At the ML-r2SCAN+U+rVV10 level, monoclinic MnSn₅Br₁₂ in C2/m shows a predicted energy gap of 2.4 eV.

At the ML-r2SCAN+rVV10 level, monoclinic K₃Sc₅Te₅Se₄ in C2/m shows a predicted energy gap of 0.9 eV.

At the ML-r2SCAN+rVV10 level, CsIn2AcCl6 in R3 shows a predicted energy gap of 3.7 eV.

At the ML-PBEsol level, hexagonal MgPo in P6₃mc shows a predicted energy gap of 1.1 eV.

At the ML-r²SCAN level, monoclinic ZnY₂(P₂O₇)₂ in P2₁/c shows a predicted energy gap of 5.7 eV.

According to ML-r²SCAN, LaY16Si6AsP2S9 in P-1 has a predicted energy gap of 0.0 eV.

According to ML-r²SCAN, tetragonal Ca₂Pd₃CeGe₄ in P4̄m2 has a predicted energy gap of 0.0 eV.

According to ML-r²SCAN, orthorhombic Mg₂Pd₃Ga in Cmmm has a predicted energy gap of 0.0 eV.

At the ML-r²SCAN level, tetragonal Mo₂BrSn in P4mm shows a predicted energy gap of 0.0 eV.

According to ML-r2SCAN+rVV10, tetragonal SrMnC in P4/nmm has a predicted energy gap of 0.0 eV.

At the ML-r²SCAN level, hexagonal Ho₂CSi in P6₃/mmc (remark: 4f levels left out) shows a predicted energy gap of 0.0 eV.

At the ML-r2SCANh level, trigonal Ca₂Al₂Ge₂Se in P3m1 shows a predicted energy gap of 0.7 eV.